Machine-learning estimates, not calculations

Compound & Space group & Case & Functional & Result \\
\hline
LiTaO3 & - & Sn interstitial [+2], rhombohedral & ML-HSE06 & long-range migration barrier 1.71 eV \\
Si & Fd-3m & vacancy-mediated H diffusion, diamond-cubic, on Si's site, paired with a vacancy of Si, charge -1 & ML-r2SCAN & activation energy for migration 1.86 eV \\